Predictions of a model fitted to DFT for possibly hypothetical materials (not simulated directly).

When tetragonal CdK$_{2}$GeS$_{4}$ (I$\bar{4}$2m) is calculated with ML-r²SCAN+rVV10, the predicted E$_{g}$^SOC is 2.79 eV.

We ran ML-r²SCAN+U+rVV10 on FrBiMnCl6 (I-4c2) and found that its valence-band separation E$_{v1}$ − E$_{v2}$ within the VBM spin channel is 0.020 eV.

When tetragonal Rb$_{2}$V$_{7}$N$_{9}$ (I4mm) is calculated with ML-r2SCAN meta-GGA, the ρ is 4.91 g/cc.

When orthorhombic lutetium(III) phosphate (Imma) is calculated with ML-r²SCAN+U, the widest phononic band gap is 278 cm-1.